Compound & Symmetry & Method & Result \\
\hline
BaAl$_{2}$(CO$_{3}$)$_{2}$(OH)$_{4}$·4H$_{2}$O & #2 & ML-r2SCAN+rVV10 & valence-band hole effective mass 15.3 m_e \\
C$_{13}$H$_{14}$As$_{4}$OSe & #4 & ML-r2SCAN+rVV10 & valence-band hole effective mass 5.8 m_e \\
K2BP3H8 & Pmmn & ML-r2SCAN+rVV10 & valence-band hole effective mass 1.49 m_e \\
YNbO4 & I41/a & ML-r2SCAN+U & valence-band hole effective mass 2.75 m_e \\
Ba$_{2}$SrCa$_{8}$F$_{22}$ & #10 & ML-r²SCAN & valence-band hole effective mass 9.6 m_e \\
orthorhombic Li2Ge2US6 & Pmna & ML-r2SCAN+rVV10 & valence-band hole effective mass 1.87 m_e \\
K$_{4}$Na$_{8}$Pu$_{3}$Te$_{9}$O$_{36}$ & #2 & ML-r²SCAN & valence-band hole effective mass 15.2 m_e \\
CuHf$_{15}$O$_{32}$ & #1 & an ML model of a calculation of effective masses (r2SCAN on HSE06's structure, without spin-orbit coupling) & average effective mass of holes 7.1 m_e \\
Se$_{17}$H$_{21}$BrPo & #4 & ML-r2SCAN+rVV10 & valence-band hole effective mass 4.5 m_e \\
LiPdF3 & Immm & ML-r²SCAN & valence-band hole effective mass 2.34 m_e \\
Mg$_{2}$CaO$_{2}$(SO$_{4}$) & #176 & ML-r²SCAN & valence-band hole effective mass 5.4 m_e \\
CsNa$_{2}$LaCl$_{6}$ & #146 & ML-r2SCAN+rVV10 & valence-band hole effective mass 13.5 m_e \\
Ni2MoWO8 & P-1 & ML-r²SCAN & valence-band hole effective mass 4.0 m_e \\
C$_{2}$ONSF & #29 & ML-r²SCAN & valence-band hole effective mass 5.6 m_e \\
Cu$_{16}$Si$_{8}$OSe$_{16}$S$_{7}$ & #6 & ML-r²SCAN & valence-band hole effective mass 0.98 m_e \\
FeBiH$_{3}$F$_{3}$ & #13 & ML-r2SCAN+U & valence-band hole effective mass 1.89 m_e \\
C$_{13}$H$_{21}$Cl$_{2}$Pu & #2 & ML-r2SCAN+rVV10 & valence-band hole effective mass 44 m_e \\
Be$_{28}$H$_{36}$C$_{5}$ & #176 & ML-r2SCAN+rVV10 & valence-band hole effective mass 3.7 m_e \\
Ga$_{2}$Mo(NH$_{3}$)$_{4}$(CN)$_{8}$ & #43 & ML-r2SCAN+rVV10 & valence-band hole effective mass 12.9 m_e \\
Ba$_{2}$Zr$_{3}$Se$_{8}$ & #12 & ML-r2SCAN+rVV10 & valence-band hole effective mass 0.99 m_e \\
AgPO$_{2}$F$_{2}$ & #62 & ML-r²SCAN & valence-band hole effective mass 5.8 m_e \\
BaCeSb2 & R-3m & ML-r2SCAN+rVV10 & valence-band hole effective mass 1.11 m_e \\
Y4Si3S12 & Cm & ML-r²SCAN & valence-band hole effective mass 3.6 m_e \\
RbMnInF$_{6}$ & #74 & ML-r2SCAN+U & valence-band hole effective mass 6.7 m_e \\
KInO2 & R-3m & ML-r²SCAN & valence-band hole effective mass 2.93 m_e \\
triclinic magnesium pyrovanadate & - & ML-r²SCAN & valence-band hole effective mass 6.9 m_e \\
AlZnF5 & Immm & ML-r2SCAN+U & valence-band hole effective mass 2.85 m_e \\
HeAs$_{2}$O$_{3}$ & #227 & ML-r2SCAN+rVV10 & valence-band hole effective mass 5.9 m_e \\
B$_{6}$H$_{4}$CrErFO$_{6}$ & #19 & ML-r2SCAN+rVV10 & valence-band hole effective mass 14.2 m_e \\
CsRbNClO6 & Cmce & ML-r²SCAN & valence-band hole effective mass 16.3 m_e \\
Ba$_{7}$CdGa$_{32}$O$_{56}$ & #5 & ML-r²SCAN & valence-band hole effective mass 9.1 m_e \\
ordered Cs$_{0.8}$Li$_{0.2}$Cl & #71 & ML-r²SCAN & valence-band hole effective mass 4.0 m_e \\